Rough figures, taken from calculations and perturbed at random

{"compound": "o-HfO2", "space_group": "Pca21", "system": "Si_Hf substitution next to titanium at a hafnium site", "method": "approximate HSE06", "binding energy associated with Si_Hf(0) + Ti_Hf(-1) → Si_Hf–Ti_Hf(-1) [eV]": 0.77}
{"compound": "3C-SiC", "system": "complex of the B_C substitutional defect and substitutional P on the Si site at nearest-neighbour separation", "method": "approximate HSE06", "binding energy of the +1 complex [eV]": 1.02}
{"compound": "sapphire (Al2O3)", "system": "nearest-neighbor pair of F in place of one O atom and substitutional Cl on the O sublattice", "method": "approximate HSE06", "remark": "the host may rearrange around Cl_O(-1)", "binding energy of the complex formed via Cl_O(-1) + F_O(-1) → Cl_O–F_O(-2) [eV]": 1.85}